Machine-learning estimates, not calculations

formula  theory  separation work [J/m^2]
C2/c Ba2ZnO3(001) on Fm-3m NdN(100)  estimated r²SCAN+rVV10  1.04